Predictions of a model fitted to DFT (not first-principles results).

Task: estimate the ML-HSE result for antisite Cu on the S sublattice in CsCuAl2S4 (Ima2) (remark: further charges may be stable).
Answer: (+/0) CTL above the VBM 1.69 eV

Task: estimate the ML-HSE result for O vacancy in ZnGa2O4 (Fd-3m) (remark: further charges may be stable).
Answer: (+/0) CTL above the VBM 3.03 eV

Task: estimate the ML-HSE result for Te on Sb's site in Hf2Pd2AlSb (I-42d) (remark: further charges may be stable).
Answer: (+/0) CTL above the VBM 0.65 eV

Q: What does ML-r²SCAN with HSE06 band edges give for Zn-site Be in MgZn3Ag2Hg3Se5 (P1) (remark: further charges may be stable)?
A: The (+/0) CTL above the VBM is 0.01 eV.

Task: estimate the ML-r²SCAN+rVV10 with HSE06 band edges result for O-site Cl in NaBiO3 (C2/m) (remark: further charges may be stable).
Answer: (+/0) CTL above the VBM 2.17 eV

Q: What does ML-HSE give for Cr on Ga's site in In3GaP4 (P-43m) (remark: further charges may be stable)?
A: The (+/0) CTL above the VBM is 0.12 eV.

Q: What does ML-DD-RSH-CAM give for In on Cd's site in Cu2CdSiTe4 (I-42m) (remark: further charges may be stable)?
A: The (+/0) CTL above the VBM is 1.29 eV.

Task: estimate the ML-r²SCAN+rVV10 with HSE06 band edges result for Sn on Li's site in Li2SnSe2S (Cmc21) (remark: further charges may be stable).
Answer: (+/0) CTL above the VBM 2.14 eV